| Formula | Method | Density [g/cm³] |
|---|---|---|
| amorphous As0.16Sb0.11Te0.55Se0.18 | an ML model of a learned potential | 5.48 |